A fitted model's guesses for materials that may not exist (not simulated directly)

formula  symmetry  functional  avg. Im ε_inter for λ from 800 to 2500 nm
Si2AsS2  P2_1/m  ML-DFT (r2SCAN)  2
ZrNbMo2  Imm2  ML-DFT (r2SCAN)  50
La2Ge2Sn  P4/mbm  ML-DFT (r2SCAN)  37
yttrium zirconium carbide (Y3Zr2C4)  P-3m1  ML-r2SCAN+rVV10  14